Estimates for ideal, clean interfaces

crystal; theory; remark; result
FeCo(110) [Pm-3m] with a Ti5Si4(001) [P41212] overlayer; ML-estimated r²SCAN+rVV10; -; work of separation (WoS) 3.81 J/m^2
Al(111) on a MgTiO3(10−14) substrate; ML-estimated r²SCAN+rVV10; this method failed a lab check: a work of adhesion's change between two substrates; interfacial cleavage energy 0.91 J/m^2
Nb3Au(111) [Pm-3n] with a Pm(0001) [P63/mmc] overlayer; ML-estimated r²SCAN+rVV10; -; work of separation (WoS) 3.17 J/m^2
Fd-3m TiW(100) [bcc (100)] on I4/mmm Rb2CaH4(001); ML-estimated r²SCAN+rVV10; this method failed a lab check: work of separation; work of separation (WoS) 0.73 J/m^2
Sr4As2O(001) [I4/mmm] with a Nb2Se3(10-1) [P21/m] overlayer; ML-estimated r²SCAN+rVV10; this method failed a lab check: work of separation; work of separation (WoS) 0.66 J/m^2
P6222 TaGe2(10-11) on P6222 NbSi2(0001); ML-estimated r²SCAN+rVV10; -; work of separation (WoS) 2.92 J/m^2
Na(110) [Im-3m] with a PrMg(110) [Pm-3m] overlayer; ML-estimated r²SCAN+rVV10; -; work of separation (WoS) 0.77 J/m^2
P42/mnm MoO2(100) on Pm-3m VIr3(100); ML-estimated r²SCAN+rVV10; -; work of separation (WoS) 3.76 J/m^2
Sc2O2S(0001) [P63/mmc] with a FeNi3(100) [Pm-3m] overlayer; ML-estimated r²SCAN+rVV10; this method failed a lab check: work of separation; work of separation (WoS) 1.69 J/m^2
Zr(0001) on TiSi2(010) (C49 structure); ML-estimated r²SCAN+rVV10; this method has passed no lab check, and failed one on pairs that react; interfacial cleavage energy 3.82 J/m^2
ZrGe(001) [Pnma] with a MoO2(100) [P42/mnm] overlayer; ML-estimated r²SCAN+rVV10; -; work of separation (WoS) 1.4 J/m^2
V2AlC(10-10) [P63/mmc] with a BaNb7O9(001) [P4/mmm] overlayer; ML-estimated r²SCAN+rVV10; -; work of separation (WoS) 1.24 J/m^2
BeS(111)A [F-43m] with a Fe(110) [Im-3m] overlayer; ML-estimated r²SCAN+rVV10; this method failed a lab check: work of separation; work of separation (WoS) 1.49 J/m^2
Pm-3m BaMoO3(100) on P6/mmm YSi2(11-20); ML-estimated r²SCAN+rVV10; -; work of separation (WoS) 2.16 J/m^2
SrBi2Ta2O9(100) [Cmc21] with a HgF2(100) [Fm-3m] overlayer; ML-estimated r²SCAN+rVV10; -; work of separation (WoS) 2.15 J/m^2
HfRu(100) [Pm-3m] with a SrTl(110) [Pm-3m] overlayer; ML-estimated r²SCAN+rVV10; -; work of separation (WoS) 2.66 J/m^2
RbLaSe2(0001) [R-3m] with a Ni2Si(101) [Pnma] overlayer; ML-estimated r²SCAN+rVV10; this method failed a lab check: work of separation; work of separation (WoS) 0.42 J/m^2
PtSe2(0001) [P-3m1] with an Ag2F(10-10) [P-3m1] overlayer; ML-estimated r²SCAN+rVV10; -; work of separation (WoS) 0.68 J/m^2
Co(0001) on a Sn-terminated Ti2SnC(0001) substrate; ML-estimated r²SCAN+rVV10; this method has passed no lab check, and failed one on pairs that react; interfacial cleavage energy 3.13 J/m^2
Fm-3m Cu(110) on P-3m1 HfTe2(0001); ML-estimated r²SCAN+rVV10; -; work of separation (WoS) 1.17 J/m^2
CaSe(100) [Fm-3m] with a RuTe2(100) [Pa-3] overlayer; ML-estimated r²SCAN+rVV10; -; work of separation (WoS) 0.35 J/m^2
P21/m In6S7(100) on F-43m GaAs(110); ML-estimated r²SCAN+rVV10; -; work of separation (WoS) 0.9 J/m^2
GaP(110) [F-43m] with a Ni3Si(110) [Pm-3m] overlayer; ML-estimated r²SCAN+rVV10; this method failed a lab check: work of separation; work of separation (WoS) 2.85 J/m^2
CuInS2(110) [I-42d] with a NbIr(110) [P4/mmm] overlayer; ML-estimated r²SCAN+rVV10; this method failed a lab check: work of separation; work of separation (WoS) 2.39 J/m^2